Ag2ZnGa5 (C2/m), (100) surface by ML-r²SCAN → work function 4.3 eV
AgY2SiAs (R3m) by ML-r²SCAN → energy of formation -1.0 eV per atom
In3AsP2 (Cmc21), (310) surface by ML-r2SCAN+rVV10 → surface energy 0.7 J/m²
LuCu5O4 (P-3m1) by ML-r²SCAN → predicted band gap 0.7 eV
Sn4PdRh2 (C2/m) by ML-r²SCAN → predicted band gap 0.0 eV
Au3Sn3Ni2 (C2/m), (20-1) surface plane by ML-r²SCAN → surface energy 0.8 J/m²
Ru3Te4Se2 (P3m1) by ML-r2SCAN+rVV10 → hole mass 1.3 m_e
a-Ge12Te9Se65S14 by ML-r2SCAN+rVV10 (remark: a learned potential made the glass) → formation energy 0.0 eV/atom